# Estimates from a network trained on simulations (not calculations)

tetragonal Ta2FeRh9 (space group P4/mmm) | ML-r2SCAN meta-GGA | largest principal value of ω_p 5.25 eV
trigonal NiMgSb2 (space group P-3m1) | ML-r2SCAN meta-GGA | transverse contraction ratio 0.310
trigonal Rb6LiSn6At6F13 (space group P3) | ML-r2SCAN + SOC | bandgap (r2SCAN, SOC included) 1.95 eV
hexagonal W2PdRh (space group P-62m) | ML-r2SCAN meta-GGA | 13 component of the elastic stiffness tensor in Voigt notation 179 GPa
cubic Ag4(SeO4)W (space group P2_13) | ML-r2SCAN meta-GGA | largest energy harvesting figure of merit e_31,f²/ε 0.20 GPa
ZrPt6In (space group P4/mmm) | ML-r2SCAN meta-GGA | R(450 nm) 60.7 %
trigonal MgZnCoF6 (space group P-31c) | ML-r2SCAN+U | 11 component of the elastic stiffness tensor in Voigt notation 175 GPa
orthorhombic Ba4AuSi22 (space group Ama2) | ML-r2SCAN meta-GGA | σ_abs/V for a small spherical nanoparticle in water at λ = 700–1350 nm 5.30 μm²/μm³
Mn2Ga2CuTe3Se3 (space group Pccm) | ML-r2SCAN meta-GGA | gravimetric heat capacity at constant volume (298 K) 0.283 J/g·K
monoclinic Sr2FeTa2O8 (space group C2/c) | ML-r2SCAN+U shifted to the HSE06 gap | predicted absorption onset energy minus bandgap 0.329 eV
rhombohedral LiSbF6 (space group R-3) | ML-r2SCAN meta-GGA | highest polar longitudinal optical phonon frequency 697 cm^-1
Ca4SrBr10 (space group I4/m) | ML-r2SCAN+rVV10 | cohesive energy per atom 4.02 eV atom⁻¹